tetragonal WO₃(001) with a cubic LaRu₂(100) overlayer was studied in ML-r²SCAN+rVV10 with HSE06 band edges (remark: this method failed a lab check), where its electron barrier height equals -0.9 eV.
Within ML-r²SCAN+rVV10 with HSE06 band edges, Cmcm ScSi(111) on P42/mnm MgSb2O6(100) (remark: this method failed a lab check) is found to have an electron barrier height of -0.4 eV.